Estimates only: a machine-learned model predicted what each named method would give, and no value below is a calculation or measurement. Some random noise has been added.

For the binding energy (positive if they attract) (between neutral defects) of the Clᵢ-Cᵢ associate in rutile TiO₂ (#136), ML-estimated HSE06 yields about 0.4 eV.
For the Si_Ca–F_i center in CaF2 (Fm-3m, #225), ML-estimated HSE06 gives the complex binding energy (neutral defects, energy cost of separating the pair) as 6.84 eV.
For reference, the ML-estimated HSE06 E_bind (positive means attraction) for neutral defects for the (Li_{i}–W_{Ge}) defect complex in zinc-blende Si0.5Ge0.5 (F-43m, ordered alloy structure) is about 1.30 eV.
Within ML-estimated r2SCAN, the work of adhesion (energy per area to part the interface into relaxed surfaces, leaving the impurity where the energy is lower) for the interface between Ni(001) and LiTaO$_{3}$(11$\bar{2}$0) (lithium niobate type) containing sulfur impurities at 1.1e15 cm⁻² (remark: not checked against measurements) comes to 0.0 J m⁻².
Applied to the interface between Rh(001) and MgGa$_{2}$O$_{4}$(001) (spinel type) containing 2.9 atoms/nm² of chlorine (remark: this method failed a lab check: a work of adhesion's change between two substrates), ML-estimated r2SCAN+rVV10 gives the interfacial work of separation as 0.3 J m⁻².
This section concerns the O_i defect at the interface of Si(111) with an overlayer of Ru (hcp) (remark: an idealized interface), whose minimum segregation energy (interface minus semiconductor interior, at the most favourable site) in ML-estimated r2SCAN is 0.0 eV.
The ML-estimated r2SCAN+rVV10 prediction for the relaxed work of separation (cost per unit area of detaching the film, with the impurity on the more favourable face) of the NiAl(110)/B-terminated ZrB$_{2}$(0001) (aluminium diboride type) junction incorporating boron impurities at 1.2e15 cm⁻² (remark: this method has passed no lab check, and failed one on pairs that react) is 3.1 J m⁻².
ML-estimated r2SCAN puts the segregation energy (negative when the best interface site is more stable than a site inside the semiconductor) for a single carbon interstitial at the V/Si(110) interface (remark: an idealized interface) at -2.4 eV.
For reference, the ML-estimated r2SCAN interfacial segregation energy for the Ta$_{2}$B/Si(001) heterointerface hosting the As_Si substitutional defect (remark: an idealized interface) is -0.2 eV.
